Estimates, from a fitted model

ML-estimated mean atomic volume [Å³]:
Cu₅C₅N₈ = 13.33
Ga₄CdP₄S = 21.1
CuZrH₈NCl₆O₂ = 14.51
MnSrClO₃F₂ = 14.59
CdLaRbSe3 = 31.6
AsSeCl₉ [#46] = 28.0
Al₀.₉₉B₀.₀₁N = 10.34
TaCuAg₂Te₄ = 29.2
Br2N2O10S = 15.48
NaSnH2I3O10 = 13.97
Rb2Lu2IrSO2 [P4mm] = 21.4
Ti₈NO₄ [#166] = 11.69
Sr3Y2Ag2Li0.4N1.6O5 = 15.87
Ti₄Eu₄O₁₁ = 12.06
V₃CrO₉ = 13.87
SbC₂F₆Cl₂ = 17.91
NaGa2AgSe4 = 25.2
Co₇Te₆Cl₂O₁₈ = 14.72
BaSb4H6S2O16 = 12.94
Rb2TbGaGe4O12 [C2/c] = 15.57
MgAlCsS₃ = 27.1
BSiH₉Ta₂ = 8.29
Au₃Er = 18.97
CoSr₂Si₄H₂O₁₂ [#2] = 11.76
TlSPO₆ = 14.70
ZrGeSn = 20.3
Cl₃La₉Y₁₆ [#176] = 33.0
Ga2Ag2Te3Se [C2] = 28.2
K₀.₈₅Rb₀.₁₅Cl = 32.1
Li₂SMoO₆ [#14] = 12.93
Eu₀.₈₉Ba₀.₁₁O = 17.51
FeV₂Eu₃O₁₁ = 13.30